{"compound": "MgZnTiO4", "space_group": "Pnma", "system": "temperature: 300", "method": "ML-r2SCAN meta-GGA", "isotropic average of the lattice thermal conductivity tensor at room temperature without isotopic disorder (phonon Boltzmann equation, r2SCAN meta-GGA) [W m-1 K-1]": 4.3}
{"compound": "Lu2Sc2AlGa3O12", "space_group": "P-1", "method": "ML-r2SCAN meta-GGA", "isotropic average of the lattice thermal conductivity tensor at room temperature without isotopic disorder (phonon Boltzmann equation, r2SCAN meta-GGA) [W m-1 K-1]": 6.6}
{"compound": "KNa2CuO2", "space_group": "P-6", "method": "ML-r2SCAN+rVV10", "isotropic average of the lattice thermal conductivity tensor at room temperature without isotopic disorder (phonon Boltzmann equation, r2SCAN meta-GGA) [W m-1 K-1]": 2.40}
{"compound": "AgGeBTeSe3", "space_group": "P3", "system": "evaluated at temperature T = 300 K", "method": "ML-r2SCAN+rVV10", "lattice thermal conductivity without isotope scattering [W m-1 K-1]": 1.17}
{"compound": "ordered Si0.75Ge0.25Te1.5Se0.5", "space_group": "P1", "system": "evaluated at temperature T = 300 K", "method": "ML-r2SCAN meta-GGA", "lattice thermal conductivity without isotope scattering [W m-1 K-1]": 1.41}
{"compound": "ZnO(PO4)", "space_group": "P4/n", "system": "at 300 K", "method": "ML-r2SCAN meta-GGA", "lattice thermal conductivity without isotope scattering [W m-1 K-1]": 3.01}
{"compound": "Y3Sb5O12", "space_group": "I-43m", "system": "evaluated at temperature T = 300 K", "method": "ML-r2SCAN meta-GGA", "lattice thermal conductivity without isotope scattering [W m-1 K-1]": 1.61}
{"compound": "BiB2Se6", "space_group": "P2/c", "system": "evaluated at temperature T = 300 K", "method": "ML-r2SCAN+rVV10", "lattice thermal conductivity without isotope scattering [W m-1 K-1]": 0.88}
{"compound": "Bi2Te3", "space_group": "Pnma", "system": "temperature: 300", "method": "ML-r2SCAN+rVV10", "isotropic average of the lattice thermal conductivity tensor at room temperature without isotopic disorder (phonon Boltzmann equation, r2SCAN meta-GGA) [W m-1 K-1]": 0.77}
{"compound": "ZnSnN2", "space_group": "Pmc21", "method": "ML-r2SCAN meta-GGA", "isotropic average of the lattice thermal conductivity tensor at room temperature without isotopic disorder (phonon Boltzmann equation, r2SCAN meta-GGA) [W m-1 K-1]": 64}
{"compound": "MgPdTeO6", "space_group": "P312", "system": "evaluated at temperature T = 300 K", "method": "ML-r2SCAN meta-GGA", "lattice thermal conductivity without isotope scattering [W m-1 K-1]": 16.7}
{"compound": "C15H15NO4S", "space_group": "P-1", "system": "temperature: 300", "method": "ML-r2SCAN meta-GGA", "isotropic average of the lattice thermal conductivity tensor at room temperature without isotopic disorder (phonon Boltzmann equation, r2SCAN meta-GGA) [W m-1 K-1]": 1.44}
{"compound": "Th2PS10", "space_group": "P21212", "system": "evaluated at temperature T = 300 K", "method": "ML-r2SCAN+rVV10", "lattice thermal conductivity without isotope scattering [W m-1 K-1]": 1.10}
{"compound": "LiGa3Cu2Sn3S12", "space_group": "P21/c", "system": "evaluated at temperature T = 300 K", "method": "ML-r2SCAN meta-GGA", "lattice thermal conductivity without isotope scattering [W m-1 K-1]": 1.68}
{"compound": "CaCr(AsO4)2", "space_group": "C2/m", "system": "evaluated at temperature T = 300 K", "method": "ML-r2SCAN+U", "lattice thermal conductivity without isotope scattering [W m-1 K-1]": 4.4}
{"compound": "MgHfN2", "space_group": "Pnma", "system": "evaluated at temperature T = 300 K", "method": "ML-r2SCAN meta-GGA", "lattice thermal conductivity without isotope scattering [W m-1 K-1]": 25.1}
{"compound": "SrPdPt2O6", "space_group": "R3m", "system": "evaluated at temperature T = 300 K", "method": "ML-r2SCAN meta-GGA", "lattice thermal conductivity without isotope scattering [W m-1 K-1]": 20.5}
{"compound": "Ba(N3)I", "space_group": "P21/m", "system": "at 300 K", "method": "ML-r2SCAN meta-GGA", "lattice thermal conductivity without isotope scattering [W m-1 K-1]": 1.45}
{"compound": "CsNbTe2", "space_group": "P63/mmc", "method": "ML-r2SCAN+rVV10", "isotropic average of the lattice thermal conductivity tensor at room temperature without isotopic disorder (phonon Boltzmann equation, r2SCAN meta-GGA) [W m-1 K-1]": 3.5}
{"compound": "ordered AgTe0.5S7.5As2P2", "space_group": "P1", "system": "evaluated at temperature T = 300 K", "method": "ML-r2SCAN meta-GGA", "lattice thermal conductivity without isotope scattering [W m-1 K-1]": 0.65}
{"compound": "Sr3PbS4", "space_group": "R-3m", "method": "ML-r2SCAN+rVV10", "isotropic average of the lattice thermal conductivity tensor at room temperature without isotopic disorder (phonon Boltzmann equation, r2SCAN meta-GGA) [W m-1 K-1]": 2.28}
{"compound": "MgY2PtO6", "space_group": "P21/c", "system": "evaluated at temperature T = 300 K", "method": "ML-r2SCAN meta-GGA", "lattice thermal conductivity without isotope scattering [W m-1 K-1]": 6.2}
{"compound": "Zn2SiF8", "space_group": "C2/m", "system": "at 300 K", "method": "ML-r2SCAN meta-GGA", "lattice thermal conductivity without isotope scattering [W m-1 K-1]": 3.8}
{"compound": "C2H4O", "space_group": "I-4m2", "system": "temperature: 300", "method": "ML-r2SCAN meta-GGA", "isotropic average of the lattice thermal conductivity tensor at room temperature without isotopic disorder (phonon Boltzmann equation, r2SCAN meta-GGA) [W m-1 K-1]": 3.3}